Output of a DFT surrogate for real and hypothetical materials

ML-DFT-r2SCAN predicts that CsNaLa2AgB3O9 in Ima2, #46 has a shear modulus G of 33.9 GPa. ML-DFT-r2SCAN gives ScCa2N3 in C2/c, #15 a shear modulus G of 61 GPa. ML-DFT-HSE06 predicts that Zn(i) in Be2ZnN2 in P-3m1, #164 (remark: further charges may be stable) has a (0/+1) charge transition level above the VBM of 2.93 eV. ML-DFT-r2SCAN gives neutral V(Ta) in Ta3GdLaTe3 in I4/mmm, #139 (Ta-rich) a formation energy E_f of 1.43 eV. ML-DFT-r2SCAN predicts that neutral V(Ni) in Pd3Ni3Mo2Y in Pmmm, #47 (Ni-rich) has a formation energy E_f of 1.67 eV. ML-DFT-PBEsol predicts that SrMg3Ti8ZnO3 in I4/mmm has a ΔHf of -1.08 eV/atom. ML-r2SCAN+rVV10 predicts that Ca3ScAlSb4 in Pca21 (remark: without LO-TO splitting) has a highest Γ-point phonon frequency of 314 1/cm. ML-DFT-r2SCAN gives Sc2AuCuS4 in Pmc2_1, #26 a bulk modulus B0 of 78 GPa.